Estimates, from a fitted model

Columns: ML-estimated hardness [GPa]; ML-estimated melting point [kelvin]; ML-estimated heat of formation [eV atom⁻¹]; ML-estimated total thermal conductivity [W/m·K]; ML-estimated Debye temperature θ_D [K]
Nb2Mo3 = 4.09, 2518, -0.12, 125, 389
titanium manganese boride Ti0.2Mn0.8B2 = 22.9, 2199, -0.48, 28.7, 895
iron titanium sulfide Fe0.06Ti0.96S2 = 1.73, 1436, -1.41, 4.72, 332
TiSb2O5 = 2.93, 1163, -2.14, 2.17, 322
Fm-3m Li3Mo = 1.11, 808, 0.20, 26.8, 317
Ti0.779Sc0.041Ta0.1Al1.08 intermetallic = 4.52, 1747, -0.40, 23.5, 512
AgIr intermetallic = 2.06, 1651, 0.28, 48.0, 276
Tb0.04Nd0.96Mn2Si2 = 6.4, 1806, -0.59, 8.7, 433